amorphous Mg$_{0.39}$Ta$_{0.33}$Al$_{0.28}$O$_{x}$ by ML-r2SCAN+rVV10 (remark: a learned potential made the glass) => E-modulus 121 GPa
Cd$_{2}$Cl$_{6}$Mg in P4$_{2}$/mnm by ML-r²SCAN => CBM effective mass 0.39 mₑ
Os$_{2}$Re$_{2}$YZr in Cmc2$_{1}$, (010) surface by ML-r²SCAN => γ$_{surf}$ 2.46 J m-2
BaLaSi in P3m1 by ML-r²SCAN => shear elastic modulus 9.8 GPa
Ga$_{2}$KN$_{5}$ in Cmc2$_{1}$, (310) surface, from the bulk band edges by ML-r²SCAN => E$_{vac}$ − E$_{VBM}$ 4.86 eV
NbO$_{3}$Rb in Cc by ML-r²SCAN => clamped-ion permittivity ε$_{∞}$ computed with the r2SCAN functional 4.36
Ba$_{2}$MoSr$_{7}$ in P1 by ML-HSE06 => estimated bandgap 0.00 eV
La3TiC in Pnma by ML-r2SCAN+rVV10 => ΔH$_{f}$ -0.09 eV per atom
CuNiO$_{4}$W in P-1, Nb substituting for W, under the most favorable growth conditions for the defect by ML-r2SCAN with HSE06 band edges (remark: further charges may be stable) => E$_{form}$ (E$_{F}$ at midgap) 0.33 eV
AlCaCu$_{9}$Pd$_{8}$Zn$_{2}$ in P-3m1 by ML-r²SCAN => shear elastic modulus 47.9 GPa
β-AlGa$_{0.75}$In$_{0.25}$O$_{3}$/β-Ga$_{2}$O$_{3}$ interface grown on β-In$_{0.25}$Ga$_{1.75}$O$_{3}$(001) by an ML model of a dielectric-dependent hybrid with spin–orbit coupling (remark: this method failed a lab check) => VBO (first layer − the second layer) -0.15 eV
Cd2GeH12C8 in R3, Ge vacancy by ML-HSE06 (remark: further charges may be stable) => (+1/0) charge transition level above the VBM 1.22 eV
amorphous Sb27Nb18Pb55 by ML-r2SCAN with HSE06's shift (remark: a learned potential made the glass; this method failed a lab check) => estimated Tauc gap 1.22 eV
O$_{5}$Pa$_{2}$ in C2/m, temp. 300 K by ML-r²SCAN => isotopically pure κ$_{ph}$ 6.7 W m⁻¹ K⁻¹
amorphous C70Si25H5 at 2.605 g/cm³ by ML-r2SCAN+rVV10 (remark: a learned potential made the glass) => formation energy per atom (E$_{form}$) 0.47 eV per atom
NaNbSe$_{2}$ in P6$_{3}$/mmc by ML-r2SCAN+rVV10 => bulk modulus B 70 GPa
CdSe(10-10)–VRh interface by ML-r²SCAN => interfacial energy γ 0.72 J m-2
BGeLiO$_{4}$ in Imma, (110) surface by ML-r²SCAN => E$_{vac}$ − E$_{VBM}$ 6.65 eV
amorphous Fe–B–C (63 at.% Fe, 26 at.% B and 11 at.% C) by ML-r²SCAN (remark: a learned potential made the glass; the modulus is about 15% above a fully relaxed glass's) => E-modulus 212 GPa
amorphous Ge18Si9Se60Te13 by an ML model of a learned potential => density ρ 3.93 g cm⁻³
bilayer ThSe3 by ML-r2SCAN+rVV10 (remark: this method failed a lab check) => ideal work of separation 0.277 J m-2
CrH$_{2}$Mn$_{2}$Zn$_{6}$ in Fm-3m, (100) surface by ML-r²SCAN => γ$_{surf}$ 1.21 J m-2
K$_{2}$LiS$_{2}$ in P-3m1, (0001) surface by ML-RPBE => DFT-RPBE OH adsorption energy 0.73 eV
diamond(110)–VRh$_{3}$ interface by ML-r²SCAN => interfacial energy γ 3.98 J m-2